ML estimates for real and hypothetical materials (not first-principles results)

With ML-r2SCAN+rVV10, we obtain for CdGeSe2 [Pmn21] a CBM effective mass of 0.32 mₑ.
Calculations on AlNiO3 [P-1, #2] with ML-GW (G0W0@r2SCAN) yield a predicted band gap of 1.41 eV.
Calculations on a neutral Sc vacancy in ScGaAs2 [Pmc21] (Sc-rich) with ML-r²SCAN yield a formation energy of 4.90 eV.
With ML-r²SCAN, we obtain for SnTe3PPt9 [P4/mmm, #123] a bulk resistivity at room temperature of 47 micro-ohm cm.
With ML-r2SCAN and r2SCAN+rVV10, we obtain for BiGeSe4 [P2/c, #13] a low-frequency dielectric constant of 19.7.
With ML-HSE, we obtain for Ba3Sn2SbO9 [P-3m1, #164] a predicted band gap of 0.00 eV.
Calculations on Fm-3m NbN(100) on I4/mcm KN3(100) with ML-r2SCAN+rVV10 with HSE06 band edges (remark: this method failed a lab check) yield a Φ_Bn of 1.46 eV.
Calculations on the (021) surface of BaCu(OH)4·H2O [P2/c] (from the bulk band edges) with ML-r²SCAN yield an ionization potential of 4.51 eV.